Estimated by a model fitted to DFT

We ran ML-r2SCAN+rVV10 on Ccce AuSn$_4$(010) deposited on Fm$\bar{3}$m TaC(100) and found that its work of interfacial separation is 1.4 J/m².